# Machine-learning estimates for real and hypothetical materials (not calculations)

According to ML-r2SCAN+rVV10, amorphous In69Ge31 oxide (remark: a learned potential made the glass) has a volumetric mass density of 6.16 g cm⁻³.

At the ML-r2SCAN+rVV10 level, a (11-1) slab of Ti31S32 (Cm) shows a surface energy σ of 1.56 J m-2.

At the ML-r2SCAN+rVV10 level, GeAsPSe glass (atomic ratio Ge:As:P:Se = 15:7:11:67) (remark: a learned potential made the glass) shows a volumetric mass density of 4.04 g cm⁻³.

According to ML-r2SCAN+rVV10 with HSE06 band edges, a Nb-for-Zr substitution (NbZr) in ZrS2 (R-3m) (in the growth that favours it most) (remark: further charges may be stable) has a ΔHf (EF = E_VBM + Eg/2) of 0.53 eV.

According to an ML model of a dielectric-dependent hybrid + SOC, NaSbO3/BaTiO3 on NdScO3(001) (remark: this method failed a lab check) has a valence band offset of NaSbO3 with respect to BaTiO3 of -0.81 eV.

According to ML-r2SCAN+rVV10, a film of fluorite-type NiSi2(110) on rhombohedral BaSnF6(10-10) (remark: this method failed a lab check) has an ideal work of separation (W_sep) of 0.37 J m-2.

According to ML-r2SCAN+rVV10, Ge13.9Si7.6Nb6.3Y5.3O66.8 glass (remark: a learned potential made the glass) has a formation energy relative to the pure elements of -2.55 eV/atom.

According to ML-HSE06, GdI3 (R-3) has an estimated band-gap energy of 3.63 eV.

According to ML-r2SCAN, Sr5Zn5Ga5Ag2Pt3 (P4/mmm) has an estimated band-gap energy of 0.00 eV.

At the ML-r2SCAN level, Zn-doped Pt at 550 K shows a GB segregation free energy of 0.01 eV.

At the ML-r2SCAN+rVV10 level, In3AsN2 (Cc) shows an effective mass of holes of 0.66 mₑ.

At the ML-r2SCAN level, a (01-12) slab of LaAl3Ge3 (R-3) shows a work function φ of 3.89 eV.

According to ML-r2SCAN+rVV10, ML WSSe (S side down) supported on PtTe2 has an unrelaxed work of separation W_sep of 0.29 J m-2.

At the ML-HSE06 + SOC level, the interface of InxGa1−xSb (x = 0.3125) with AlAs1−xPx (x = 0.1875) on a (001) In0.375Al0.625As substrate (remark: this method failed a lab check) shows a valence band offset of In0.3125Ga0.6875Sb with respect to AlAs0.8125P0.1875 of 1.56 eV.

According to ML-r2SCAN, a (100) slab of VPd14Zn (P4/mmm) has a work function φ of 4.76 eV.

According to ML-r2SCAN, Mg3Mo2O8(TeO3) (C2/m) has an estimated band-gap energy of 3.62 eV.

According to ML-r2SCAN+rVV10, the interface between Rh(111) and PdCoO2(01−11) (remark: this method failed a lab check) has a separation work of 2.60 J m-2.

According to ML-HSE06 + SOC, Al0.8125Ga0.1875As/GaP0.6875Sb0.3125 on Al0.6875Ga0.3125As(001) (remark: this method failed a lab check) has a conduction band offset of GaP0.6875Sb0.3125 with respect to Al0.8125Ga0.1875As of 0.12 eV.

According to ML-r2SCAN, GaTeSeS glass (atomic ratio Ga:Te:Se:S = 7:7:59:27) (remark: a learned potential made the glass) has a static relative permittivity εr of 9.4.

At the ML-r2SCAN+rVV10 level, a (130) slab of Pt3CuAu5 (Cmcm) shows a work function φ of 5.39 eV.

According to ML-r2SCAN, AcPdAl (Pnma) has a B0 of 73 GPa.

According to ML-r2SCAN, SrRhGaIn2 (I-4m2) has a plasma frequency of 4.91 eV.

At the ML-r2SCAN+U level, Sc3CoO6 (Cmc2_1) shows a CBM effective mass of 26.6 mₑ.

At the ML-r2SCAN level, Pt5SiSb (P4/mmm) shows an electron-phonon resistivity at 300 K of 34.6 uOhm cm.

According to ML-HSE06, Tl2SnTeO6 (R3) has an estimated band-gap energy of 3.12 eV.

According to ML-r2SCAN+rVV10, Si19.2La17O63.8 glass (remark: a learned potential made the glass) has a modulus of elasticity in tension of 76 GPa.

At the ML-RPBE level, the (01-18) surface of Zr2SN (R-3m) shows an Ead of N using RPBE of -0.55 eV.

According to ML-r2SCAN, glassy MoYZr (atomic ratio Mo:Y:Zr = 62:28:10) (remark: a learned potential made the glass) has a volumetric mass density of 7.45 g cm⁻³.

According to ML-r2SCAN with HSE06 band edges, a C-for-P substitution (CP) in ZnSnP14 (Pnma) (remark: further charges may be stable) has a donor level (+/0) above Ev of 0.14 eV.

At the ML-r2SCAN level, Li12Al3Te2O16 (Cm) shows a B0 of 92 GPa.

At the ML-r2SCAN level, In5Bi3O (I4/mcm) shows a plasma frequency of 3.31 eV.

At the ML-r2SCAN+rVV10 level, amorphous Ge44In24W18Al14 oxide (remark: a learned potential made the glass) shows a modulus of elasticity in tension of 66 GPa.